Machine-learning estimates, not calculations

formula; functional; remark; interfacial work of separation [J/m^2]
Ir(001) on MoO3(100) (molybdite structure); ML-r²SCAN+rVV10; this method failed a lab check: a work of adhesion's change between two substrates; 1.18
TiAl (101) on top of MgB2 (10−11); ML-r²SCAN+rVV10; this method has passed no lab check, and failed one on pairs that react; 3.4